Task: estimate the ML-DFT-r2SCAN result for amorphous Zr77Ca23 (remark: a learned potential made the glass).
Answer: formation energy 0.2 eV/atom

Q: What does ML-r2SCAN+rVV10 with HSE06 band edges give for the Imma NiFe<sub>2</sub>O<sub>4</sub>(011) [spinel (111)]/P6<sub>3</sub>/mmc MoTe<sub>2</sub>(0001) heterojunction?
A: The valence offset (film less substrate) is -1.3 eV.

Task: estimate the ML-r2SCAN+rVV10 result for TiN(001) in contact with O-terminated PdCoO<sub>2</sub>(0001) (remark: this method failed a lab check).
Answer: work of separation 2.9 J/m²

Task: estimate the ML-DD-RSH-CAM result for the point defect Ra<sub>Zn</sub> in ZnRa<sub>2</sub>N<sub>2</sub> (No. 139) (remark: further charges may be stable).
Answer: transition level above valence band (+1/0) 0.8 eV

Q: What does ML-r2SCAN+rVV10 with HSE06 band edges give for a Cmce Ga(001) contact on Fm-3m BaTe(100) (remark: this method failed a lab check)?
A: The electron barrier is 0.7 eV.

Q: What does ML-r2SCAN+rVV10 give for the (100) surface plane of lithium zinc thiophosphate (LiZnPS<sub>4</sub>) (No. 82)?
A: The surface energy is 0.4 J/m².

Task: estimate the ML-DFT-r2SCAN result for CoSnSi2 (P4/mbm).
Answer: predicted band gap 0.0 eV

Task: estimate the ML-r2SCAN+rVV10 result for amorphous Hf91Sr9 oxynitride with 15% N (remark: a learned potential made the glass).
Answer: formation energy -3.4 eV/atom

Task: estimate the ML-r2SCAN+rVV10 result for (O2)Sb(Cl2)F6 (Imm2).
Answer: predicted band gap 1.1 eV

Task: estimate the ML-DFT-HSE06 result for TiKSe<sub>2</sub>F (No. 11).
Answer: predicted band gap 1.2 eV

Task: estimate the ML-r2SCAN+rVV10 result for SnGa<sub>3</sub>In<sub>3</sub>Te<sub>2</sub>Se<sub>3</sub> (No. 5).
Answer: mean lattice thermal conductivity with one isotope of each element at 300 K by the Boltzmann equation in r2SCAN 3.2 W/(m K)

Q: What does ML-r2SCAN+rVV10 with HSE06 band edges give for 1L MoSSe (Se side down) in contact with Y(10-10) (remark: this method failed a lab check)?
A: The electron barrier is 0.7 eV.